Approximate values from a learned model for materials that may not exist (not simulated directly)

1. Bi3Cu/Al2O3 interface: ML-DFT (r2SCAN) (remark: a learned potential made the glass) work of adhesion W_ad for rigid separation 0.18 J/m^2
2. amorphous Se0.49S0.35Ge0.16: ML-r²SCAN+rVV10 (remark: a learned potential made the glass) formation energy per atom -0.08 eV per atom
3. Pd9SnNiFe2Mn2 in P4/mmm, tetragonal: ML-DFT (r2SCAN) plasma frequency ω_p 4.23 eV
4. AlTaPd2(110) in Fm-3m, cubic: ML-DFT (r2SCAN) workfunction 4.51 eV